Estimated by a model fitted to DFT

When Cmcm YSi(111) on Pnma LaScO3(001) is calculated with ML-r²SCAN+rVV10 (remark: this method failed a lab check: work of separation), the W_sep is 1.81 J m-2.
When Ba2MgWO6(110)/RbLuO2(0001) is calculated with ML-r²SCAN+rVV10, the W_sep is 0.36 J m-2.
We ran ML-r²SCAN+rVV10 on Pd(100)/Cs2Se3(110) (remark: this method failed a lab check: work of separation) and found that its W_sep is 1.37 J m-2.
We ran ML-r²SCAN+rVV10 on Os(10-11)/CaCO3(10-14) (remark: this method failed a lab check: work of separation) and found that its W_sep is 0.91 J m-2.